Estimated by a model fitted to DFT

## zinc-blende GaSb (space group F-43m), Ga on the Sb sublattice as a nearest neighbour of the Cl_Sb substitutional defect
ML-estimated HSE06 results
binding energy evaluated at mid-gap: 0.94 eV

## 3C-GaP, As substituting for Ga and Fe substituting for Ga on neighbouring sites
ML-HSE06 results
pair binding energy for a Fermi level at the valence band's top: 0.09 eV

## β-Ga2O3, As on Ga's site next to interstitial Ni
ML-estimated HSE06 results
neutral binding energy: 0.54 eV

## monoclinic ZrO2, In on Zr's site next to W on Zr's site
estimated HSE06 results
stabilization energy of the pair in In_Zr(0) + W_Zr(+2) → In_Zr–W_Zr(+2): 0.25 eV

## rock-salt MgO, Se_O-Mn_i pair
estimated HSE06 results
binding energy at E_F = mid-gap: 0.35 eV

## silicon, Bi at a Si site next to Mg in place of one Si atom
surrogate HSE06 results
remark: shallow levels aren't counted
+1/0 level below the conduction band minimum: 0.92 eV

## SiC (space group F-43m), As interstitial in the +2 charge state, 3C
ML-predicted HSE06 results
migration barrier: 2.72 eV

## monoclinic HfO2, C on Hf's site next to Nb on Hf's site
ML-estimated HSE06 results
charge-conserving binding energy for C_Hf(0) + Nb_Hf(+1) → C_Hf–Nb_Hf(+1): 0.59 eV

## GaN (space group P63mc), Sr hopping via vacancies, wurtzite, on Ga's site, paired with a vacancy of Ga, charge -4
ML-predicted r2SCAN results
energy barrier for diffusion (excluding formation): 2.6 eV

## bixbyite In2O3, W_In-N_i pair
surrogate HSE06 results
remark: shallow levels aren't counted
(+4/+2) level measured from the valence band maximum: 0.57 eV

## crystalline InGaZnO4, with Ga and Zn ordered in rows, nearest-neighbor pair of S substituting for O and Mg at a Zn site
ML-HSE06 results
remark: shallow levels aren't counted
+4/+2 level relative to the VBM: 0.57 eV

## zinc-blende GaAs (space group F-43m), Sr on Ga's site next to Ta on Ga's site
ML-HSE06 results
remark: shallow levels aren't counted
ε(+1/0) − E_V: 0.91 eV